Surrogate-model predictions

Task: estimate the estimated HSE06 result for mobile interstitial Sb, q = +5 in rutile GeO2.
Answer: migration energy 2.05 eV

Q: What does ML-r2SCAN give for the -2 state of Be on Zn moving with a neighbouring V_Zn in ZnTe (space group F-43m) (zinc-blende)?
A: The migration barrier is 1.52 eV.

Task: estimate the estimated r2SCAN result for Sr on interstitial sites, q = +2 in wurtzite BeO.
Answer: activation energy for migration 1.58 eV

Q: What does ML-estimated r2SCAN give for Mn_C with a neighbouring V_C with charge -1 in 4H-SiC?
A: The kinetic barrier to long-range diffusion is 4.4 eV.

Q: What does ML-estimated r2SCAN give for diffusing I interstitials, q = +1 in SrTiO3 (tetragonal)?
A: The migration barrier is 1.36 eV.

Q: What does ML-predicted HSE06 give for the interstitial Pd atom carrying total charge +1 in HfO2 (polar orthorhombic)?
A: The long-range migration barrier is 1.73 eV.

Task: estimate the ML-predicted r2SCAN result for Pt interstitial with charge +2 in wurtzite ZnO.
Answer: migration energy 1.27 eV

Task: estimate the ML-predicted r2SCAN result for the Hf_Ge–V_Ge complex with charge -2 in Ge (space group Fd-3m) (diamond-cubic).
Answer: long-range migration barrier 1.68 eV

Q: What does ML-r2SCAN give for C interstitial, q = +2 in β-Ga2O3?
A: The activation energy for migration is 1.33 eV.

Q: What does surrogate HSE06 give for Mo_i [+6] in TiO2 (rutile)?
A: The hopping barrier for long-range diffusion is 1.29 eV.

Q: What does ML-predicted HSE06 give for the +3 state of F on As moving with a neighbouring V_As in zinc-blende AlAs?
A: The migration barrier is 2.36 eV.

Task: estimate the estimated HSE06 result for Ge hopping via vacancies in ZnSe (space group F-43m) (zinc-blende, on Zn's site, paired with a vacancy of Zn, charge 0).
Answer: kinetic barrier to long-range diffusion 1.78 eV

Q: What does ML-predicted HSE06 give for interstitial palladium diffusion in BAs (space group F-43m) (zinc-blende, charge +2)?
A: The migration barrier is 1.71 eV.

Task: estimate the ML-estimated r2SCAN result for Hf_int in charge state +2 in ZnS (zinc-blende).
Answer: migration barrier 1.2 eV

Q: What does surrogate r2SCAN give for palladium migration by the vacancy mechanism in TaN (space group P-6m2) (WC-type, on N's site, paired with a vacancy of N)?
A: The migration barrier is 4.8 eV.

Q: What does estimated HSE06 give for Mo migration by the interstitial mechanism in CdTe (space group F-43m) (zinc-blende, charge +2)?
A: The energy barrier for diffusion (excluding formation) is 0.88 eV.